formula  functional  remark  separation work [J/m²]
P63/mmc Nd(0001) on P-4m2 AlInAs2(001) [zincblende (100)]  ML-r2SCAN+rVV10  this method failed a lab check  2.2
Ga2O3(01-12) (R-3c) with a Cu2CdSnS4(001) (I-42m) overlayer  ML-r2SCAN+rVV10  this method failed a lab check  0.7
Ba2MgWO6(111) (Fm-3m) with a CaSO4(010) (Cmcm) overlayer  ML-r2SCAN+rVV10  this method failed a lab check  0.7
SrP(10-10) (P-62m) with a W(111) (Im-3m) overlayer  ML-r2SCAN+rVV10  this method failed a lab check  2.7
AlSb(110) (F-43m) with a Ta2C(0001) (P-3m1) overlayer  ML-r2SCAN+rVV10  this method failed a lab check  2.7
AlSb(110) (F-43m) with a CaSO4(100) (Cmcm) overlayer  ML-r2SCAN+rVV10  this method failed a lab check  0.4
Ir2P(100) (Fm-3m) with a Fe3Al2Si4(010) (Cmcm) overlayer  ML-r2SCAN+rVV10  this method failed a lab check  5.5
BaSiN2(010) (Cmce) with a NaCl(100) (Fm-3m) overlayer  ML-r2SCAN+rVV10  this method failed a lab check  0.3
BiScO3(010) (Cc) with a Pd2Si(10-10) (P-62m) overlayer  ML-r2SCAN+rVV10  this method failed a lab check  1.7
PbPo(111) (Fm-3m) with a Ti3InN(111) (Pm-3m) overlayer  ML-r2SCAN+rVV10  this method failed a lab check  1.7
BN(110) (F-43m) with a Cs2PtC2(10-10) (P-3m1) overlayer  ML-r2SCAN+rVV10  this method failed a lab check  0.3
Mo5Si3(100) (I4/mcm) with a Nb(110) (Im-3m) overlayer  ML-r2SCAN+rVV10  this method failed a lab check  4.4